Estimated by a model fitted to DFT

Task: estimate the ML-predicted r²SCAN+rVV10 result for Rh(111) deposited on V-terminated VB$_{2}$(0001) (aluminium diboride structure) (remark: this method has passed no lab check, and failed one on pairs that react).
Answer: W$_{sep}$ 6.19 J m-2

Q: What does ML-predicted r²SCAN+rVV10 give for D022 NbGa$_{3}$(112) on orthorhombic ScSi(111)?
A: The W$_{sep}$ is 2.45 J m-2.

Q: What does ML-predicted r²SCAN+rVV10 give for cubic Ir(100) on cubic SrHg(110)?
A: The W$_{sep}$ is 3.27 J m-2.

Task: estimate the ML-predicted r²SCAN+rVV10 result for cubic SrMg(100) on tetragonal TaP(101).
Answer: W$_{sep}$ 2.46 J m-2

Task: estimate the ML-predicted r²SCAN+rVV10 result for α-Th(110) on orthorhombic Y$_{3}$Ge$_{5}$(010).
Answer: W$_{sep}$ 2.23 J m-2

Task: estimate the ML-predicted r²SCAN+rVV10 result for Pnma PbCl2(001) on P63mc MgTe(10-10).
Answer: W$_{sep}$ 0.71 J m-2

Q: What does ML-predicted r²SCAN+rVV10 give for hcp Os(0001) on rhombohedral MgPdF$_{6}$(11$\bar{2}$0) (remark: this method failed a lab check: work of separation)?
A: The W$_{sep}$ is 2.79 J m-2.

Task: estimate the ML-predicted r²SCAN+rVV10 result for cubic ScPt$_{3}$(110) on face-centered cubic Ni(100).
Answer: W$_{sep}$ 3.96 J m-2

Q: What does ML-predicted r²SCAN+rVV10 give for hexagonal TaS$_{2}$(0001) on B1 NaI(110) (remark: this method failed a lab check: work of separation)?
A: The W$_{sep}$ is 0.26 J m-2.

Q: What does ML-predicted r²SCAN+rVV10 give for tetragonal CuAl$_{2}$(110) on hexagonal Tb(0001)?
A: The W$_{sep}$ is 3.08 J m-2.

Q: What does ML-predicted r²SCAN+rVV10 give for cubic Li$_{2}$S(111) on rock-salt MgO(100)?
A: The W$_{sep}$ is 0.48 J m-2.

Q: What does ML-predicted r²SCAN+rVV10 give for P63/mmc Er(0001) on R-3m NaScO2(0001) (remark: this method failed a lab check: work of separation)?
A: The W$_{sep}$ is 0.96 J m-2.

Q: What does ML-predicted r²SCAN+rVV10 give for hexagonal Zr$_{5}$Si$_{3}$(10$\bar{1}$0) on cubic LaN(100) (remark: this method failed a lab check: work of separation)?
A: The W$_{sep}$ is 2.51 J m-2.

Task: estimate the ML-predicted r²SCAN+rVV10 result for cubic Ir(111) on bcc Ra(110).
Answer: W$_{sep}$ 2.73 J m-2

Task: estimate the ML-predicted r²SCAN+rVV10 result for cubic MgAg(100) on hexagonal Ru(10$\bar{1}$0).
Answer: W$_{sep}$ 3.2 J m-2

Task: estimate the ML-predicted r²SCAN+rVV10 result for P-3m1 Co2AlSi2(0001) on Fm-3m Tl2PtCl6(111) (remark: this method failed a lab check: work of separation).
Answer: W$_{sep}$ 0.47 J m-2

Task: estimate the ML-predicted r²SCAN+rVV10 result for cubic Co$_{2}$MnSi(110) on cubic Mg$_{2}$Ge(111) (remark: this method failed a lab check: work of separation).
Answer: W$_{sep}$ 1.63 J m-2

Q: What does ML-predicted r²SCAN+rVV10 give for orthorhombic BaPd(010) on rhombohedral B$_{6}$As(10$\bar{1}$1) (remark: this method failed a lab check: work of separation)?
A: The W$_{sep}$ is 1.67 J m-2.

Task: estimate the ML-predicted r²SCAN+rVV10 result for Fm-3m Cu(100) on Pnma Sr2Sn(100) (remark: this method failed a lab check: work of separation).
Answer: W$_{sep}$ 1.38 J m-2

Task: estimate the ML-predicted r²SCAN+rVV10 result for cubic Mo$_{3}$Ga(110) on SiO$_{2}$(100) (P4$_{1}$2$_{1}$2) (remark: this method failed a lab check: work of separation).
Answer: W$_{sep}$ 3.12 J m-2

Task: estimate the ML-predicted r²SCAN+rVV10 result for trigonal SrMg$_{2}$N$_{2}$(0001) on hexagonal MoTe$_{2}$(0001).
Answer: W$_{sep}$ 0.6 J m-2

Q: What does ML-predicted r²SCAN+rVV10 give for D8m V$_{5}$Si$_{3}$(101) on trigonal Ti$_{3}$O(10$\bar{1}$0)?
A: The W$_{sep}$ is 4.28 J m-2.

Q: What does ML-predicted r²SCAN+rVV10 give for hexagonal YGa$_{2}$(10$\bar{1}$1) on stannite Ag$_{2}$ZnSnS$_{4}$(001) (remark: this method failed a lab check: work of separation)?
A: The W$_{sep}$ is 1.19 J m-2.

Task: estimate the ML-predicted r²SCAN+rVV10 result for Fm-3m Pd(110) on Fddd TiSi2(001).
Answer: W$_{sep}$ 4.24 J m-2